Properties predicted by machine learning for possibly hypothetical materials (not calculations).

When the (001) surface of K3La(PO4)2 (space group P21) is calculated with ML-DFT (r2SCAN), the position of filled surface states above the valence band edge is 0.539 eV.

We ran ML-DFT (r2SCAN) on the (101) surface of Ca2Si2SbP3S16 (space group P-1) and found that its position of filled surface states above the valence band edge is 0.259 eV.